Surrogate-model predictions

* Fd-3m HfMo2(111) on P6/mmm SrPd5(11-21): ML-predicted r2SCAN+rVV10 work of separation 4.59 J/m²
* I4/mcm Ta5Si3(110) on I-42d AgAlTe2(110): ML-predicted r2SCAN+rVV10 (remark: this method failed a lab check: work of separation) work of separation 2.17 J/m²
* RuAl(110) on LiGaO2(100) (β-NaFeO2 structure): ML-predicted r2SCAN+rVV10 (remark: this method failed a lab check: a work of adhesion's change between two substrates) work of separation 1.91 J/m²
* P4/mbm Hf3Ge2(100) with a Cmcm TaB(111) overlayer: ML-predicted r2SCAN+rVV10 work of separation 3.87 J/m²
* Fm-3m CeO2(110) with a Fm-3m LiBr(110) overlayer: ML-predicted r2SCAN+rVV10 work of separation 1.01 J/m²
* I-42d CuAlSe2(103) with a P6_3/mmc Lu(10-10) overlayer: ML-predicted r2SCAN+rVV10 (remark: this method failed a lab check: work of separation) work of separation 2.38 J/m²
* Pm-3m SrTl(110) with a Pnma Fe3C(010) overlayer: ML-predicted r2SCAN+rVV10 work of separation 1.99 J/m²
* F-43m InP(100) on Pm-3m TlCl(100): ML-predicted r2SCAN+rVV10 work of separation 0.41 J/m²
* I4/m Ga2Te5(100) with an Im-3m Ta(110) overlayer: ML-predicted r2SCAN+rVV10 (remark: this method failed a lab check: work of separation) work of separation 2.38 J/m²
* P21/c Co2Al9(001) on P-3m1 Ag2F(01-11): ML-predicted r2SCAN+rVV10 work of separation 2.38 J/m²
* Cmcm TiSi2(010) on P21/c NdS2(010): ML-predicted r2SCAN+rVV10 (remark: this method failed a lab check: work of separation) work of separation 1.9 J/m²
* P-6m2 LiPd(0001) with an Imma BaAg2(011) overlayer: ML-predicted r2SCAN+rVV10 work of separation 1.97 J/m²